Surrogate-model predictions for materials that may not exist.

When Be and Cu on each other's sites in Cu2BeSiS4 (I-42m) (charge: 0) is calculated with ML-r2SCAN, the energy to exchange two nearby atoms is 0.13 eV. When Rb3AgNb4 (Pmmn) is calculated with ML-HSE06, the predicted band gap is 0.00 eV. When an YIn/AlGaN2 (000-1) Schottky contact is calculated with ML-r2SCAN with HSE06 band edges (remark: this method failed a lab check), the electron barrier is 1.60 eV. We ran ML-r2SCAN on Ta4Nb8InTeC3 (#123) and found that its shear modulus is 76 GPa. When a zinc-on-gallium antisite defect (Zn_{Ga}) in KZnGa3P4 (#160) is calculated with ML-HSE06 (remark: further charges may be stable), the transition level above valence band (+1/0) is 0.05 eV. We ran ML-r2SCAN on Ti10Mn2Zn5IrPt4 (#160) and found that its plasma frequency is 1.71 eV. We ran ML-HSE06 on K2Al2GeWO9 (P21/m) and found that its static permittivity is 8.5. We ran ML-r2SCAN on La43AlZn16Ag7 (Ibam) and found that its energy of formation is -0.21 eV/atom. When YRh2Ga (#123) is calculated with ML-r2SCAN, the plasma frequency is 3.24 eV. We ran ML-r2SCAN on YRhGe (#62) and found that its phonon-limited resistivity at 300 K is 50 μΩ cm. We ran ML-r2SCAN on silicon-tellurium-selenium glass (28 at.% Si, 4 at.% Te and 68 at.% Se) (remark: a learned potential made the glass) and found that its static dielectric constant is 6.15. We ran ML-r2SCAN+rVV10 on a (10-12)-oriented HgP2 surface (#164) and found that its work function is 4.73 eV. We ran ML-r2SCAN on Rh3SnB (P4/mbm) and found that its plasma frequency is 1.77 eV. When a potassium atom occupying a barium lattice site (K_{Ba}) in BaCu2ZrS4 (#23) (in the growth that favours it most) is calculated with ML-r2SCAN with HSE06 band edges (remark: further charges may be stable), the formation energy with Fermi level in mid gap is -0.40 eV. We ran ML-r2SCAN+D4 on a (20-21)-oriented MnTe2 surface (#164) and found that its work function is 5.12 eV. When Y8TlCu7Sn8Se24 (#173) is calculated with ML-r2SCAN, the predicted band gap is 1.03 eV. When Y/Ta-doped SiO2 glass (10 cation % Y and 4 cation % Ta) is calculated with an ML model of a learned potential, the density is 2.64 g/cm³. When a (1 1 1)-oriented Sc3ZrC3O surface (#221) is calculated with ML-r2SCAN, the surface energy is 1.77 J/m2. We ran ML-r2SCAN on MoRh3 on Cd2SeTe(001) and found that its interface energy is 1.04 J/m². When a (0001)-oriented Nd3N2 surface (#164) is calculated with ML-r2SCAN, the surface energy is 0.77 J/m2. When amorphous In68Si26Se6 oxide is calculated with ML-r2SCAN+rVV10 (remark: a learned potential made the glass), the Young's modulus is 91 GPa. We ran ML-r2SCAN on a (2 1 1)-oriented AgInSnS4 surface (#74) and found that its surface energy is 0.46 J/m2. We ran ML-r2SCAN with HSE06 band edges on a vacancy on the nitrogen sublattice (V_{N}) in GdSiPN4 (#82) (in the growth that favours it most) (remark: further charges may be stable) and found that its formation energy with Fermi level in mid gap is 2.19 eV. When TaTiMn (#107) is calculated with ML-r2SCAN, the predicted band gap is 0.00 eV.